Learned estimates of DFT results for materials that may not exist:

| Formula | Symmetry | Case | Functional | Remark | Result |
|---|---|---|---|---|---|
| monoclinic VAlCe$_2$O$_6$ | P2$_1$/c, #14 | - | ML-r2SCAN+U | - | ΔH$_f$ -3.47 eV atom⁻¹ |
| CuPd(110) on a tungsten carbide-type TaN(10$\bar{1}$0) substrate | - | - | ML-r2SCAN+rVV10 | this method failed a lab check | ideal work of separation (W$_{sep}$) 2.29 J/m2 |
| orthorhombic Bi$_{14}$Be$_7$TaAsO$_{33}$ | P2$_1$2$_1$2$_1$, #19 | native Be interstitial, in the growth limit that most favours this defect | ML-r2SCAN with HSE06 band edges | further charges may be stable | defect formation energy E^f for a mid-gap Fermi level 1.48 eV |
| triclinic InRh$_5$Mg$_2$B$_2$ | P$\bar{1}$, #2 | - | ML-DFT-r2SCAN | - | estimated VBM–CBM gap 0.00 eV |
| (111) tetragonal AlCa$_4$Sr$_2$Sb$_2$N$_{11}$ surface | P4/mmm, #123 | from the bulk band edges | ML-DFT-HSE06 | - | IP 3.74 eV |
| non-crystalline Hf–Ta–Si–O (20.6 at.% Hf, 6.8 at.% Ta, 4.8 at.% Si and 67.8 at.% O) | - | - | ML-r2SCAN with HSE06's shift | a learned potential made the glass; this method failed a lab check | estimated E$_{Tauc}$ 5.08 eV |
| triclinic GaCs$_3$O$_3$ | P$\bar{1}$, #2 | - | ML-DFT-HSE06 | - | ΔH$_f$ -1.51 eV atom⁻¹ |
| rhombohedral AlPt$_4$Ti$_3$Ge$_4$ | R3m, #160 | neutral Ti vacancy defect, at the Ti-rich extreme | ML-DFT-r2SCAN | - | defect formation energy 3.03 eV |